According to ML-HSE06 with spin–orbit coupling, an Al0.75Ga0.25As0.8125P0.1875/Ge heterostructure on InP(001) (remark: this method failed a lab check) has a barrier height for holes going from Al0.75Ga0.25As0.8125P0.1875 to Ge of -1.0 eV.

At the ML-HSE06 with spin–orbit coupling level, a Ge/AlGaAs (93.75% Al) heterostructure on AlAs0.5625P0.4375(110) (remark: this method failed a lab check) shows a barrier height for holes going from Ge to Al0.9375Ga0.0625As of 1.2 eV.